Estimates for ideal, clean interfaces

estimated r2SCAN+rVV10 predicts that a HoRh (110)/trigonal SiO$_{2}$ (10-11) stack (remark: this method failed a lab check: work of separation) has a work of separation of 3.17 J/m².

estimated r2SCAN+rVV10 gives Cmcm YGe3(001) on P4mm PbTiO3(100) (remark: this method failed a lab check: work of separation) a work of separation of 1.64 J/m².

estimated r2SCAN+rVV10 predicts that C2/m Ga2O3(100) on I-4 ZnGa2Te4(100) has a work of separation of 0.21 J/m².

estimated r2SCAN+rVV10 gives a ThTe (111)/LaCuOSe (101) stack (remark: this method failed a lab check: work of separation) a work of separation of 1.49 J/m².

estimated r2SCAN+rVV10 gives a Ru (0001)/TmTl (111) stack a work of separation of 3.15 J/m².

estimated r2SCAN+rVV10 gives a Pd$_{7}$Se$_{2}$ (10-1)/Pt$_{2}$B (0001) stack a work of separation of 2.99 J/m².

estimated r2SCAN+rVV10 predicts that a bcc W (110)/Ca$_{3}$SiO (110) stack (remark: this method failed a lab check: work of separation) has a work of separation of 1.99 J/m².

estimated r2SCAN+rVV10 gives Ibam Na3AgO2(001) on P-3m1 Cs2PtC2(10-10) a work of separation of 0.47 J/m².

estimated r2SCAN+rVV10 gives a Sr$_{3}$SnO (100)/YRh$_{2}$ (110) stack a work of separation of 2.16 J/m².

estimated r2SCAN+rVV10 gives I4/mmm Gd2BiO2(101) on Fm-3m ZrB12(100) a work of separation of 2.01 J/m².

estimated r2SCAN+rVV10 predicts that I4/mmm BaO2(001) on P-43m Cu3NbS4(110) has a work of separation of 0.55 J/m².

estimated r2SCAN+rVV10 gives a FePd (101)/LaS (100) stack a work of separation of 1.92 J/m².